Machine-learning estimates, not calculations

According to ML-predicted HSE06, a defect pair of Li at an interstitial site and a Hf substitutional on Al (Li(i)–Hf(Al)) in theta-Al2O3 (C2/m) has a binding energy (positive if they attract) (between neutral defects) of 1.9 eV.